All values below are estimates from a machine-learned model of what the named method would give, not calculations or measurements. Some random noise has been added.

Checked the ML-r²SCAN segregation energy (negative when the best interface site is more stable than a site inside the semiconductor) for Ge on a host lattice site where YGa6 meets Si(111) (remark: an idealized interface) and got about -0.1 eV.
With ML-r²SCAN, the interface segregation energy (lowest-energy interface site minus semiconductor bulk site) for the Cl interstitial at the junction of Au and Ge(110) (remark: an idealized interface) is -3.2 eV.
If ML-r²SCAN is used for an interstitial Al atom at the boundary between Si(111) and a film of Re (hcp) (remark: an idealized interface), the resulting segregation energy (minimum dopant energy over interface sites minus its energy within the semiconductor) is -1.0 eV.
The bulk-to-interface transfer energy (dopant energy at the best interface site minus that in the semiconductor) for the HfGe/SiGe(001) interface with interstitial Ti (remark: an idealized interface), according to ML-r²SCAN, is about -2.5 eV.
In ML-r²SCAN, the segregation energy (best interface site versus semiconductor bulk, negative values favour pile-up) associated with one Ti atom in an interstitial position where Cr meets Si(111) (remark: an idealized interface) is about -2.6 eV.
Within the ML-r²SCAN approximation, the segregation energy per atom (most stable interface position minus a position inside the semiconductor) for Zn occupying one Si site at the interface of Si(111) with an overlayer of Rh2Si (remark: an idealized interface) takes the value about -2.33 eV.
Question: For F at an interstitial site at the interface between a-AlO1.29N0.14 and Si(001) (remark: an idealized interface; a learned potential made the glass), what is the best-site segregation energy in ML-r²SCAN? Answer: -1.7 eV.
According to ML-r²SCAN, the segregation energy for an interface between PdH and Ge(110) containing B on a host lattice site (remark: an idealized interface) equals -0.11 eV.
In the ML-r²SCAN description of an interface between IrGa and SiGe(110) containing a substitutional Bi atom (remark: an idealized interface), the interfacial segregation energy (energy at the preferred interface site, taking the semiconductor interior as zero) is about -1.36 eV.
Note on the vanadium interstitial where ScNi2Ga meets Si(110) (remark: an idealized interface): solute segregation energy (energy with the dopant at its preferred interface site less that with it in the semiconductor) with ML-r²SCAN is -1.92 eV.
For Rh2Si on Si(110) with one Ru atom in an interstitial position at the interface (remark: an idealized interface), we find the ML-r²SCAN energy of segregation (dopant at the optimal interface site minus dopant in the semiconductor) to be -2.46 eV.
The interfacial dopant segregation energy for an interstitial Ru atom where RhSi (FeSi type) meets Si(001) (remark: an idealized interface), according to ML-r²SCAN, is -2.8 eV.
Result for ScPt3 (relaxed from COD 1523300) on Si(111) with In at a site normally held by Si at the interface (remark: an idealized interface), ML-r²SCAN level, interfacial segregation energy: -1.3 eV.
Result for an interface between PdSn3 and Si(110) containing Sn on a host lattice site (remark: an idealized interface), ML-r²SCAN level, segregation energy per dopant atom: -0.5 eV.
This section concerns an interstitial Mn atom located at the Si(111)/Re boundary (remark: an idealized interface), whose segregation energy per atom (most stable interface position minus a position inside the semiconductor) in ML-r²SCAN is -2.9 eV.
Applied to one Cr atom in an interstitial position sitting between the a-Ga0.9Al0.1O1.5 film and the Si(001) surface (remark: an idealized interface; a learned potential made the glass), ML-r²SCAN gives the segregation energy as -0.1 eV.
